crystal  space group  case  method  remark  result
LaPtZn<sub>2</sub>Ga  Imm2  (010) facet  ML-DFT (r2SCAN)  -  E<sub>surf</sub> 1.14 J/m²
ThBPO3N2  P21/c  -  ML-DFT (r2SCAN)  -  average electron effective mass 8.2 mₑ
monoclinic Nb<sub>6</sub>C<sub>5</sub>(110)/HfO<sub>2</sub>(110) [Pca2<sub>1</sub>] interface  -  -  ML-r²SCAN+rVV10 with HSE06 band edges  this method failed a lab check  electron injection barrier 1.90 eV
CoTh<sub>5</sub>Se<sub>4</sub>  I4/m  -  ML-DFT (r2SCAN)  -  ΔH<sub>f</sub> -1.45 eV/atom
Zr<sub>2</sub>Cu<sub>9</sub>Si<sub>5</sub>  Cmc2<sub>1</sub>  (010) facet  ML-RPBE  -  N adsorption energy (RPBE) -0.29 eV
Ge<sub>3</sub>PN  Cmcm  (130) facet  ML-DFT (r2SCAN)  -  work function Φ 4.65 eV
KGeVO<sub>5</sub>  C2/c  (11-2) facet, from the bulk band edges  ML-hybrid DFT (HSE06)  -  ionization potential 8.28 eV
AgScHfO<sub>4</sub>  Pmc2<sub>1</sub>  -  ML-hybrid DFT (HSE06)  -  predicted band gap 3.93 eV
PtRuP<sub>8</sub>F<sub>24</sub>  R3m  (11-23) facet  ML-r²SCAN+rVV10  -  E<sub>surf</sub> 0.10 J/m²
1L GaTe in contact with graphite  -  -  ML-r²SCAN+rVV10  -  work of separation without relaxation 0.26 J/m²
amorphous Co52Fe31B10Sc7  -  -  ML-DFT (r2SCAN)  a learned potential made the glass  ΔE<sub>form</sub> 0.00 eV/atom
YAuSe2  Ima2  (110) surface  ML-r²SCAN+rVV10  -  ionization potential 5.56 eV
Y<sub>2</sub>RaPtO<sub>6</sub>  P2<sub>1</sub>/c  Pt-on-Y antisite (PtY)  ML-r²SCAN with HSE06 band edges  further charges may be stable  (+/0) donor level above the valence band 1.18 eV
Co<sub>5</sub>Al  P-62m  -  ML-DFT (r2SCAN)  -  ħω_p 5.56 eV
Mg<sub>2</sub>CdHgTe<sub>4</sub>  Amm2  -  ML-r²SCAN+rVV10  -  bulk modulus 39.1 GPa
Fm-3m Au(111) on I4/mmm Ba2SnO4(001)  -  -  ML-r²SCAN+rVV10 with HSE06 band edges  this method failed a lab check  electron injection barrier 2.59 eV
BeP2  P43212  C on P's site  ML-r²SCAN with HSE06 band edges  further charges may be stable  (0/-) acceptor level above the valence band 0.46 eV
CsTh2As2P  P3m1  (01-13) surface  ML-r²SCAN+rVV10  -  ionization potential 3.62 eV
CoPO<sub>4</sub>·H<sub>2</sub>O  C2/c  -  ML-r²SCAN+U  -  average electron effective mass 11.9 mₑ
ZnAl3SnP5  P1  -  ML-DFT (r2SCAN)  -  static relative permittivity 10.7
Co<sub>5</sub>Si<sub>6</sub>Ni<sub>15</sub>B<sub>4</sub>  R3m  -  ML-DFT (r2SCAN)  -  ΔH<sub>f</sub> -0.35 eV/atom
K<sub>2</sub>In<sub>2</sub>BiAs  P4/nmm  -  ML-r²SCAN+rVV10  -  predicted band gap 0.00 eV
Cr<sub>6</sub>SeGa<sub>5</sub>  P2/m  -  ML-DFT (r2SCAN)  -  predicted band gap 0.00 eV
Y<sub>2</sub>In/c-BN(001) interface  -  -  ML-r²SCAN with HSE06 band edges  this method failed a lab check  electron injection barrier 3.42 eV
RhBi<sub>3</sub>Sb  P2<sub>1</sub>/m  -  ML-hybrid DFT (HSE06)  -  predicted band gap 0.00 eV
a-SiO<sub>2</sub>/a-HfO<sub>2</sub> interface with Eu–Lu oxide interlayer (cation ratio 75:25)  -  -  ML-DFT (r2SCAN)  a learned potential made the glass; this method failed a lab check; the HfO2 is largely crystalline  shift in threshold voltage -0.379 V
TaBr<sub>2</sub>Cl<sub>2</sub>  Cc  -  ML-r²SCAN+rVV10  -  predicted band gap 1.28 eV
Y<sub>8</sub>O<sub>11</sub>  P-1  -  ML-DFT (r2SCAN)  -  bulk modulus 138 GPa
hexagonal HfB<sub>2</sub>(10-11) deposited on orthorhombic ZnGeN<sub>2</sub>(100)  -  -  ML-r²SCAN+rVV10  this method failed a lab check  ideal work of separation 2.66 J/m²
Al<sub>3</sub>Ga<sub>8</sub>Cu<sub>20</sub>Au<sub>9</sub>O<sub>40</sub>  Cm  -  ML-DFT (r2SCAN)  -  average electron effective mass 1.06 mₑ
Ba<sub>2</sub>Au<sub>3</sub>Si  Pmm2  -  ML-DFT (r2SCAN)  -  ħω_p 3.37 eV
a-SiO<sub>2</sub>/a-HfO<sub>2</sub> interface with In–Y oxide interlayer (cation ratio 75:25)  -  -  ML-DFT (r2SCAN)  a learned potential made the glass; this method failed a lab check; the HfO2 is largely crystalline  shift in threshold voltage -0.210 V